Estimates, from a fitted model

For each compound: ML-estimated hardness [GPa]; ML-estimated volume per atom [Å³]; ML-estimated bulk modulus [GPa]; ML-estimated energy of formation [eV per atom]
Ta0.98Re0.02 is 1.56 18.04 201 -0.04
sodium indium phosphide (Na<sub>3</sub>In<sub>2</sub>P<sub>3</sub>) is 2.63 23.4 38.2 -0.47
Nb0.6Mn0.6Ga0.42Fe0.18Be0.6Ni0.6O4 is 8.8 10.36 173 -2.3
TiTeO4 is 4.99 13.04 70 -2.2
In<sub>1.37</sub>Ge<sub>0.0165</sub>Sb<sub>0.5335</sub>Pt is 4.83 21.5 109 -0.48
tantalum germanide (TaGe) is 7.3 16.71 185 -0.33
CuGaPt is 3.75 13.72 173 -0.42
ordered Sn<sub>0.5</sub>Si<sub>0.5</sub>O<sub>2</sub> is 11.9 11.61 133 -2.5
MgTa2(H4O3)6 is 1.13 8.63 29.8 -1.4
barium niobium copper fluoride (Ba<sub>2</sub>Nb<sub>2</sub>CuF<sub>16</sub>) is 2.51 14.23 35.9 -3.4
Gd2Se2O7 is 3.90 14.06 93 -2.4
rhodium silicide (Rh<sub>3</sub>Si<sub>2</sub>) is 8.9 13.27 217 -0.80
Si<sub>4</sub>Ni<sub>2</sub>Mo is 10.2 13.04 177 -0.43
chromium platinum sulfide (Cr<sub>2</sub>PtS<sub>4</sub>) is 4.91 16.81 85 -0.76
RbIn2 is 1.30 35.0 22.0 -0.22
CaGeHf<sub>0.01</sub>Sn<sub>0.99</sub>O<sub>5</sub> is 6.0 12.74 113 -2.4
niobium germanide (Nb<sub>2.87</sub>Ge<sub>1.13</sub>) is 9.5 17.12 176 -0.34
holmium niobium carbide (Ho<sub>0.26</sub>Nb<sub>0.74</sub>C) is 22.4 12.00 247 -0.75
intermetallic Hf<sub>1.2</sub>Ni<sub>2</sub>Sn<sub>1.8</sub> (P4<sub>2</sub>/mnm) is 6.9 16.93 143 -0.54
CsGeAsO<sub>5</sub> is 4.57 16.33 54 -1.9
AuCuAgPd is 2.46 15.04 150 -0.11
cerium terbium oxide (Ce<sub>0.93</sub>Tb<sub>0.07</sub>O<sub>1.875</sub>) (Fm-3m) is 8.6 13.45 200 -3.8
neodymium nickel phosphide (Nd<sub>2</sub>Ni<sub>5</sub>P<sub>4</sub>) is 6.7 14.57 139 -1.0
Gd<sub>6</sub>H<sub>3</sub>ClO<sub>10</sub> is 5.5 13.49 108 -3.1
iridium platinum indium antimonide (Ir<sub>2</sub>Pt<sub>2</sub>InSb) is 5.5 17.05 210 -0.29
lanthanum dysprosium niobium oxide (LaDy<sub>2</sub>NbO<sub>7</sub>) is 8.0 13.78 131 -3.6
lutetium vanadium nitride (LuV<sub>2</sub>N<sub>2</sub>) is 11.0 11.54 204 -1.3
intermetallic DyAl<sub>6</sub> is 3.48 18.87 78 -0.27
CoSbSe is 8.7 18.25 112 -0.37
lithium copper germanide (Li<sub>2</sub>CuGe) is 2.31 13.29 63 -0.30
gallium iron oxide (Ga<sub>1.88</sub>Fe<sub>0.12</sub>O<sub>3</sub>) is 11.7 10.59 196 -2.2
nickel dioxide (NiO<sub>2</sub>) is 10.9 9.76 75 -0.77